compound, theory, remark, Young's modulus of elasticity [GPa]
"niobium germanium titanium oxide glass (Ge/(Nb+Ge+Ti) = 0.19, Ti/(Nb+Ge+Ti) = 0.1)", ML-r²SCAN+rVV10, a learned potential made the glass, 66
"silicon aluminum yttrium oxide glass (Al/(Si+Al+Y) = 0.36, Y/(Si+Al+Y) = 0.18)", ML-r²SCAN+rVV10, a learned potential made the glass, 93
amorphous Al53H22N25 at 2.243 g/cm³, ML-r²SCAN+rVV10, a learned potential made the glass, 145
amorphous Ni55Bi33Ge12 oxide, ML-r²SCAN+rVV10, a learned potential made the glass, 66
"tantalum lead lanthanum oxide glass (Pb/(Ta+Pb+La) = 0.24, La/(Ta+Pb+La) = 0.11)", ML-r²SCAN+rVV10, a learned potential made the glass, 66
amorphous Co61B34C5, ML-DFT (r2SCAN), a learned potential made the glass; the modulus is about 15% above a fully relaxed glass's, 217
"SiBaON glass (30.5 at.% Si, 11.3 at.% Ba, 29.7 at.% O and 28.5 at.% N)", ML-r²SCAN+rVV10, a learned potential made the glass, 91
"glassy Fe-Nb-Si-Ta (17 at.% Nb, 17 at.% Si and 11 at.% Ta, balance Fe)", ML-DFT (r2SCAN), a learned potential made the glass; the modulus is about 15% above a fully relaxed glass's, 156
"glassy Fe-C-P (16 at.% C and 15 at.% P, balance Fe)", ML-DFT (r2SCAN), a learned potential made the glass; the modulus is about 15% above a fully relaxed glass's, 164
"silicon lanthanum strontium sodium oxide glass (La/(Si+La+Sr+Na) = 0.11, Sr/(Si+La+Sr+Na) = 0.11, Na/(Si+La+Sr+Na) = 0.09)", ML-r²SCAN+rVV10, a learned potential made the glass, 63
"aluminum tantalum silicon oxide glass (Ta/(Al+Ta+Si) = 0.26, Si/(Al+Ta+Si) = 0.23)", ML-r²SCAN+rVV10, a learned potential made the glass, 101
"In-Si-Te glass (17 at.% Si and 11 at.% Te, balance In)", ML-r²SCAN+rVV10, a learned potential made the glass, 42